Compound  Symmetry  Case  Method  Result
Ra₅Mo₂O₁₂  No. 31  -  ML-DFT-HSE06  electronic permittivity 3.8
NbFe3C4  Pm  (210) surface  ML-DFT-r2SCAN  surface energy 1.8 J/m2